Machine-learning estimates, not calculations

1. B2 PrHg (100)/cubic CoSi2 (111) interface: ML-predicted r2SCAN+rVV10 work per unit area to separate the interface into two free surfaces 3.21 J/m2
2. tetragonal MoSi2 (001)/α-CaF2 (110) interface: ML-predicted r2SCAN+rVV10 (remark: this method failed a lab check: work of separation) work per unit area to separate the interface into two free surfaces 0.68 J/m2
3. I41/amd Mo2N(001) on P42/mmc PtS(101): ML-predicted r2SCAN+rVV10 (remark: this method failed a lab check: work of separation) work per unit area to separate the interface into two free surfaces 2.55 J/m2
4. cubic InSb (100)/cubic perovskite RbCaF3 (100) interface: ML-predicted r2SCAN+rVV10 work per unit area to separate the interface into two free surfaces 0.55 J/m2